Estimates from a network trained on simulations for possibly hypothetical materials (not calculations):

The (010) face of SrSn in Cmcm, #63 was studied in ML-r²SCAN, where its workfunction equals 2.00 eV.
C8H18N4O4 in P1, #1 was studied in ML-r²SCAN+rVV10, where its effective mass of electrons equals 5.5 m₀.
Within ML-r²SCAN+rVV10, Ba2SrS3 in P1 is found to have a predicted band gap of 2.61 eV.
Within ML-HSE, Ca2CrO3 in C2/m, #12 is found to have a predicted band gap of 3.26 eV.
Within ML-r²SCAN+rVV10, ZnGa2As2 in P-3m1 is found to have a modulus of elasticity in shear of 29.9 GPa.
Fm-3m LiBr(110) on Pnma Nd2S3(100) was studied in ML-r²SCAN+rVV10 with HSE06 band edges (remark: 4f levels left out), where its valence band offset ΔEv (positive if lower in Nd2S3) equals -1.33 eV.
Within an ML model of the study of adsorption in HSE06 (starting from r²SCAN's structures), the (114) face of Mg5Ga2Al in I4/mmm, #139 is found to have a ΔE_F* (HSE06) of -1.99 eV.
The (001) face of ordered Hf0.5Ti1.5Pd in Amm2, #38 was studied in an ML model of the study of adsorption in HSE06 (starting from r²SCAN's structures), where its ΔE_Cl* (HSE06) equals -2.80 eV.
Within ML-HSE, amorphous As95Mn5 oxynitride with 25% N (remark: a learned potential made the glass) is found to have a predicted band gap Eg including band-tail states of 3.22 eV.
Sn3Mo2Al18 in Pbam, #55 was studied in ML-r²SCAN, where its direction-averaged coefficient of linear thermal expansion (CLTE) at 300 K equals 13.2 ppm/°C.
Within ML-r²SCAN, a-Si20.7Al10La9.2O40.3N19.9 (remark: a learned potential made the glass) is found to have a predicted band gap Eg including band-tail states of 3.22 eV.
Within ML-r²SCAN, Ta5Ru in P4/mmm, #123 is found to have a bulk modulus B of 229 GPa.
Mn(PBr6)2 in I-42d, #122 was studied in ML-r²SCAN+U, where its effective mass of electrons equals 2.9 m₀.
Within ML-r²SCAN+rVV10, a-Sb-Se-Cr (40 at.% Se and 18 at.% Cr, balance Sb) (remark: a learned potential made the glass) is found to have a density of 5.43 g/cm^3.
magnesium tungstate in I41/a, #88 was studied in ML-r²SCAN, where its direction-averaged coefficient of linear thermal expansion (CLTE) at 300 K equals 12.4 ppm/°C.
MoZn2Al in P4/mmm, #123 was studied in ML-r²SCAN, where its modulus of elasticity in shear equals 87 GPa.
Within an ML model of a dielectric-dependent hybrid + spin-orbit coupling, the β-In0.5Al1.5O3/β-Al0.25In0.25Ga1.5O3 interface on a (−201) β-In2O3 substrate (remark: this method failed a lab check) is found to have a conduction band offset ΔEc (positive if lower in β-Al1.5In0.5O3) of -0.89 eV.
Within ML-r²SCAN, the (010) face of La2AgSn2 in C2/m, #12 is found to have a workfunction of 3.57 eV.
Fe3Be on amorphous Al2O3 was studied in ML-r²SCAN (remark: a learned potential made the glass; this method failed a lab check), where its effective metal work function equals 4.22 eV.
Yb3Co2F15 in P21/c was studied in ML-r²SCAN+U and HSE06, where its total (electronic + ionic) dielectric constant equals 7.8.
amorphous Ge29As6S37Te28 was studied in ML-r²SCAN+D3 (remark: a learned potential made the glass), where its energy of formation per atom equals -0.10 eV atom⁻¹.
Within ML-r²SCAN+D3, a-Te-Se-As-Si (30 at.% Se, 16 at.% As and 12 at.% Si, balance Te) (remark: a learned potential made the glass) is found to have a predicted bandgap without tail states of 1.30 eV.
A neutral O monovacancy (V_O) in Ag4Mo2O9 in P-1, #2 (O-rich) was studied in ML-r²SCAN, where its E_f equals 0.95 eV.
Within ML-r²SCAN, the Nd–Li antisite pair in CsLi2NdAs2 in P-3m1, #164 (charge: 0) is found to have an antisite pair formation energy (nearby sites) of 2.31 eV.
cesium tetrafluoromanganate(II) in I4/mmm, #139 was studied in ML-HSE, where its high-frequency dielectric constant equals 2.32.
Ba5Nb3In5O20 in P2/c was studied in ML-r²SCAN, where its mh equals 2.47 m₀.
CuAlAs2S6 in Pm, #6 was studied in ML-r²SCAN, where its bulk modulus B equals 26.5 GPa.
A neutral S monovacancy (V_S) in K6H4S in Cmcm, #63 (S-rich) was studied in ML-r²SCAN, where its E_f equals 4.37 eV.
an Ag(111)/V-terminated V3Si(111) stack was studied in ML-r²SCAN+rVV10 (remark: this method failed a lab check), where its work of separation equals 2.55 J m⁻².
Within ML-r²SCAN, the Tc3Y–a-Al2O3 interface, interfacial oxygen 2 nm⁻² (remark: a learned potential made the glass; this method failed a lab check) is found to have an effective metal work function of 3.61 eV.
a Mo(111) contact to monolayer MoTe2 was studied in ML-r²SCAN+rVV10 with HSE06 band edges (remark: this method failed a lab check), where its ΦBn equals 0.63 eV.
stannite-type copper zinc silicon selenide was studied in ML-HSE, where its high-frequency dielectric constant equals 7.16.